# Approximate values from a learned model

Cu(C₄H₄N₂)(SCN) in P2₁; ML-r2SCAN meta-GGA; bandgap (r2SCAN, SOC not included) 1.4 eV
GaBa₂SiP in P2₁/m; ML-r2SCAN meta-GGA; bandgap (r2SCAN, SOC not included) 0.2 eV
vanadium dioxyfluoride in Pbcm; ML-r2SCAN meta-GGA; bandgap (r2SCAN, SOC not included) 2.7 eV
Hf₄Y₂CaO₁₂ in Cmme; ML-r2SCAN meta-GGA; bandgap (r2SCAN, SOC not included) 4.5 eV
Bi₃In₃Y₄Sr₆Se₂₁ in P1̄; ML-r2SCAN meta-GGA; bandgap (r2SCAN, SOC not included) 1.7 eV
VYSe₄ in P1̄; ML-r2SCAN meta-GGA; bandgap (r2SCAN, SOC not included) 1.1 eV
HgH₂Br₁₄As₂ in P1̄; ML-r2SCAN meta-GGA; bandgap (r2SCAN, SOC not included) 1.9 eV
AcGdI₆ in C2; ML-r2SCAN meta-GGA; bandgap (r2SCAN, SOC not included) 2.5 eV
Al₂BiBO₆ in C2/c; ML-r2SCAN meta-GGA; bandgap (r2SCAN, SOC not included) 3.8 eV
C₆H₆AgYO₂ in P2₁/c; ML-r2SCAN meta-GGA; bandgap (r2SCAN, SOC not included) 3.1 eV
Ga₄ZnO₇ in C2/c; ML-r2SCAN meta-GGA; bandgap (r2SCAN, SOC not included) 2.8 eV
RbLaHgTe3 in Cmcm; ML-r2SCAN meta-GGA; bandgap (r2SCAN, SOC not included) 1.4 eV